Estimates, from a fitted model

# ML-estimated mean atomic volume [Å³ per atom]; ML-estimated thermal conductivity κ [W/mK]; ML-estimated formation enthalpy [eV/atom]
K3Nb2InSe11 | 28 0.70 -0.86
TaCo3O4 | 10.5 5.5 -1.71
Ba2Ta2O7 (Cmcm) | 14.6 1.70 -3.31
H3C6SBr2O7 | 13.5 1.91 -0.63
CeSeNO3 | 15.0 2.47 -1.89
Sr6Li2Nb2P2O17 | 13.0 1.52 -3.12
AlPbF6 | 13.6 2.56 -3.03
PPt6 (P2_1/c) | 14.9 15.8 -0.18
Cs5P5MgBr6O13 | 23 0.82 -2.35
Ca3Bi2O6 | 16.0 2.02 -2.34
Y5W21S4 | 17.3 14.1 -0.25
CuH4I2S2 | 19.9 1.32 -0.25
FeH24Se2Mo2N6O14 | 9.7 1.26 -0.87
H5MnRb3 | 21 1.91 -0.25
CdTi(PO4)2 | 12.2 2.72 -2.56
Ga10CoH6Br | 15.3 2.34 -0.14
Co5N2 | 9.6 3.60 0.02
Pr2Co5C3 | 12.8 5.3 -0.29
Ba2BClN2 | 23 2.13 -1.66
Li2Pb(HO)6 | 8.8 1.91 -1.28
Zr2CoF5 | 13.6 2.73 -3.06
SbH14C5Cl5O2 | 13.1 1.46 -0.42
NaH2BO3 | 9.5 1.66 -1.90
Cs4Re6Se13 | 28 1.10 -0.66
Fe4GaSbS9 (Aea2) | 19.9 2.36 -0.56
Ba4Cd2Cu3P5 | 24 1.82 -0.81
YHSeO5 | 12.1 2.13 -1.99
Na6Sn2O7 | 13.5 4.42 -1.89
Cu0.48Ag0.52In5S8 | 23 2.47 -0.68
K3PbBr5 | 35 0.54 -1.63
TbC6N9 | 14.7 5.3 0.00
NbAs2O7 | 14.1 4.32 -1.87